Estimates, from a fitted model

For each compound: ML-estimated Debye temperature [K]; ML-estimated coefficient of linear thermal expansion [10⁻⁶ K⁻¹]; ML-estimated highest zone-center phonon frequency [THz]; ML-estimated atomic volume [Å³]; ML-estimated thermal conductivity [W/(m K)]
Be13Pd (Fm-3c): 927 11 24.2 8.57 61
CaNiSn2: 255 16 6.90 21.9 24.8
NbK: 148 29 7.87 37.1 24.5
Si0.4Ge0.6O2 (C2221): 396 14 32.8 13.97 7.4
Na3Te6Zr2: 159 23 6.79 30.4 0.69
MgNiS2 (P4/nmm): 399 15 11.0 16.16 4.29
Bi3Cu: 119 18 4.26 27.6 11.8
TaSi2Ni2: 396 10 16.8 12.67 22.2
BPS: 490 11 26.3 14.99 22.1
HoV2: 202 7.9 8.18 18.93 8.7
OB: 617 10 45.8 11.31 64
Y3Cu: 213 14 4.95 27.7 1.25
NbSbZr: 296 9 7.33 20.6 14.0
BiK: 127 34 3.97 39.1 4.20
AgCo2InS4: 248 8 11.0 19.46 1.83
Ge2HoV3: 379 10 9.24 16.44 8.4